* amorphous arsenic-tellurium-selenium (18 at.% As, 65 at.% Te and 17 at.% Se): an ML model of a learned potential density 5.39 g/cc
* amorphous Ge31As21Se48: an ML model of a learned potential density 4.41 g/cc
* amorphous germanium-antimony-selenium (26 at.% Ge, 16 at.% Sb and 58 at.% Se): an ML model of a learned potential density 4.56 g/cc
* amorphous Si86Mg11Ti3 oxide: an ML model of a learned potential density 2.23 g/cc
* amorphous Si75Y25 oxynitride with 40% N: an ML model of a learned potential density 3.39 g/cc
* amorphous Ti59Sb36La5 oxynitride with 37% N: an ML model of a learned potential density 4.99 g/cc
* a-Si24.9Al13.4O45N16.6: an ML model of a learned potential density 2.66 g/cc
* a-Sr21.6Si17.4Ti2.5O52.6N5.8: an ML model of a learned potential density 3.73 g/cc